Surrogate-model predictions

* Fm-3m Co2MnAl(110) on Pmmn CuTe(001): ML-r2SCAN+rVV10 work of separation W_sep 1.2 J m⁻²